Estimates, from a fitted model

For each compound: ML-estimated band gap [electronvolts]; ML-estimated high-frequency dielectric constant; ML-estimated hardness [gigapascals]; ML-estimated Debye temperature [K]; ML-estimated melting point [K]
GeAu7S5I 1.56 7.5 1.2 124 900
Rb$_4$HfSe$_2$Cl$_{16}$ 3.24 3.15 0.67 152 670
Cr2H10Se2O13 (C2/c) 3.09 2.85 2.5 377 680
Na$_{0.05}$Li$_{0.95}$I 5.92 3.69 0.30 195 740
Na$_3$HfBaN$_3$ 2.01 4.77 4.1 307 1300
Ga$_{1.99}$Hf$_{0.01}$O$_3$ (C2/m) 4.83 3.57 12 558 2100
Na$_3$LaP$_2$ 1.31 8.1 2.7 341 1300
Ag$_{0.99}$Li$_{0.01}$Br 2.64 4.66 0.11 149 690
Al2Mo(PbO2)6 2.98 4.72 3.2 229 1200
Ag$_2$CrRbS$_4$ (Ama2) 1.31 5.7 1.5 177 980
Hg3MoO6 2.96 4.89 2.5 181 920
InCuSe$_{0.2}$S$_{1.8}$ 1.37 7.2 2.5 266 1300
Sr$_2$V$_3$S$_5$O$_{18}$ (Pnma) 2.43 3.12 4.2 376 1000
BaAg(PS$_3$)$_2$ 2.97 5.2 1.9 222 1000
Cd3AsO4I 2.94 4.37 2.4 224 1200
SiBi$_{3.6}$Lu$_{8.4}$O$_{20}$ 3.73 4.35 7.6 325 1800
CsTe$_5$Sb$_3$ 0.49 23.2 0.62 145 840
Cs$_2$SnBr$_{2.98}$Cl$_{3.02}$ 3.53 3.00 0.69 121 770
PdSn0.9Sb0.1Se3 1.14 11.9 1.6 173 940
Nd$_{0.9}$Sm$_{0.1}$Cu$_3$Pr$_4$O$_{12}$ 1.21 7.0 8 413 1800
Ba0.25Pb1.75WO5 3.65 4.65 2.8 199 1300
GdNa$_{0.02}$Tl$_{0.98}$Se$_2$ 1.59 8.2 1.5 176 1500
LaS$_9$SbY$_4$ 1.91 7.4 3.0 304 1600
Ga$_{1.61}$Sb$_{0.39}$Se$_{0.3}$ 0.70 16.3 2.5 232 670
Ag$_2$MgSnSe$_4$ 1.53 6.6 1.5 179 1100
LiDyS$_{0.14}$O$_{1.86}$ 5.02 3.59 5.2 431 1900
SrV$_2$ZnO$_7$ 2.71 3.82 5.1 370 1200
Cu$_{1.92}$Zn$_{0.98}$Ge$_{0.18}$Si$_{0.68}$Sn$_{0.17}$Se$_4$ 1.67 7.7 3.1 266 1200
Cs$_4$PbSe$_3$ (P4/ncc) 2.29 4.15 0.59 104 960
InAg$_3$Se$_3$ 0.97 8.6 0.9 154 1000
Ag$_{1.99}$Ba$_{0.01}$SrSiS$_4$ 2.13 5.7 2.0 233 1300
BiO$_{0.1}$S$_{0.9}$I 1.49 9.7 0.78 134 790